Surrogate-model predictions

the interface between Pt₃Sn(111) and rock salt-structured HfC(001) was studied in surrogate r2SCAN+rVV10 (remark: this method has passed no lab check, and failed one on pairs that react), where its work of interfacial separation per unit area equals 2.6 J m⁻².
hexagonal CuS(0001) on a cubic MgPd(111) substrate was studied in surrogate r2SCAN+rVV10, where its interface separation energy equals 2 J m⁻².
Within surrogate r2SCAN+rVV10, the interface between Zn(0001) and CrB-structured TaB(101) (remark: this method has passed no lab check, and failed one on pairs that react) is found to have a work of interfacial separation per unit area of 2.7 J m⁻².
Pm-3m YAg(111) on P63/mmc Mg(10-11) was studied in surrogate r2SCAN+rVV10, where its interface separation energy equals 1.9 J m⁻².
Within surrogate r2SCAN+rVV10, tetragonal Ba₂ZrO₄(001) on a tetragonal Rb₂HgO₂(001) substrate is found to have an interface separation energy of 0.9 J m⁻².
Within surrogate r2SCAN+rVV10, CsCl-type PrMg(100) on a tetragonal BaMoO₄(001) substrate (remark: this method failed a lab check: work of separation) is found to have an interface separation energy of 2.3 J m⁻².
hexagonal La₁₀Si₈O₃(101̄0) on a C15 PrPt₂(111) substrate was studied in surrogate r2SCAN+rVV10, where its interface separation energy equals 2.6 J m⁻².
Within surrogate r2SCAN+rVV10, monoclinic ScTaO₄(010) on a K2NiF4-type Ba₂ZrS₄(001) substrate is found to have an interface separation energy of 1.2 J m⁻².